# Neural-network predictions for known or invented materials

- largely disordered MoTl/Al₂O₃ interface, interfacial oxygen 7 nm⁻²: ML-DFT-r2SCAN (remark: a learned potential made the glass; this method failed a lab check) Φm,eff 4.90 eV
- crystalline Al₃V/ZrO₂ interface: ML-DFT-r2SCAN (remark: a learned potential made the glass; this method failed a lab check) Φm,eff 3.66 eV
- Mo on amorphous HfSiO4 with 2 O/nm² between them: ML-DFT-r2SCAN (remark: a learned potential made the glass; this method failed a lab check) Φm,eff 4.32 eV
- crystalline HfLu/HfO₂ interface, interfacial oxygen 4.5 nm⁻²: ML-DFT-r2SCAN (remark: a learned potential made the glass; this method failed a lab check) Φm,eff 3.37 eV
- La₃Si/SiO₂ interface: ML-DFT-r2SCAN (remark: a learned potential made the glass; this method failed a lab check) Φm,eff 3.06 eV
- Ti on amorphous HfSiO4: ML-DFT-r2SCAN (remark: a learned potential made the glass; this method failed a lab check) Φm,eff 3.94 eV
- crystalline WZr/Al₂O₃ interface: ML-DFT-r2SCAN (remark: a learned potential made the glass; this method failed a lab check) Φm,eff 3.77 eV
- HfMo/HfSiO₄ interface: ML-DFT-r2SCAN (remark: a learned potential made the glass; this method failed a lab check) Φm,eff 3.97 eV
- Ni₃Hf/HfO₂ interface, interfacial oxygen 4.5 nm⁻²: ML-DFT-r2SCAN (remark: a learned potential made the glass; this method failed a lab check) Φm,eff 4.23 eV
- crystalline AlW on amorphous SiO2: ML-DFT-r2SCAN (remark: a learned potential made the glass; this method failed a lab check) Φm,eff 4.00 eV
- Ga₃Bi/SiO₂ interface: ML-DFT-r2SCAN (remark: a learned potential made the glass; this method failed a lab check) Φm,eff 4.10 eV
- Bi₃Rh/Al₂O₃ interface: ML-DFT-r2SCAN (remark: a learned potential made the glass; this method failed a lab check) Φm,eff 4.27 eV
- crystalline Al₃Ta/HfO₂ interface: ML-DFT-r2SCAN (remark: a learned potential made the glass; this method failed a lab check) Φm,eff 3.63 eV
- crystalline Zr3HfN4 on amorphous HfSiO4: ML-DFT-r2SCAN (remark: a learned potential made the glass; this method failed a lab check) Φm,eff 3.90 eV
- crystalline Mn/ZrO₂ interface: ML-DFT-r2SCAN (remark: a learned potential made the glass; this method failed a lab check) Φm,eff 4.11 eV
- crystalline Mo₃ScN₄/HfO₂ interface: ML-DFT-r2SCAN (remark: a learned potential made the glass; this method failed a lab check) Φm,eff 3.78 eV